Surrogate-model predictions

Calculations on a defect pair of silver on the germanium site and phosphorus on the germanium site in rutile germanium oxide (space group P4_2/mnm, tetragonal) with ML-estimated HSE06 (remark: shallow levels aren't counted) yield a (-/2-) charge transition level above the VBM of 1.73 eV.
With ML-HSE06, we obtain for a defect pair of beryllium on the aluminum site and phosphorus on the nitrogen site in aluminum nitride (remark: shallow levels aren't counted) a (2+/+) charge transition level above the VBM of 0.78 eV.